Learned estimates of DFT results:

ML-r2SCAN+rVV10 predicts that a ZnSe(100)/FeBO₃(101̄4) junction (remark: this method failed a lab check) has a work of separation of 0.68 J/m².